Machine-learning estimates, not calculations

hafnium diboride (10-11)/palladium sulfide (001) interface
functional: ML-predicted r2SCAN+rVV10
remark: this method failed a lab check: work of separation
separation work: 2.77 J m-2

Pbam Ru5Si3(110) on P63/mmc Ti2AlC(0001)
functional: ML-predicted r2SCAN+rVV10
separation work: 5.12 J m-2

LuRh2(111)/sodium nitrate (0001) interface
functional: ML-predicted r2SCAN+rVV10
remark: this method failed a lab check: work of separation
separation work: 2.29 J m-2

scandium diboride (0001)/NbPd3(112) interface
functional: ML-predicted r2SCAN+rVV10
separation work: 4.84 J m-2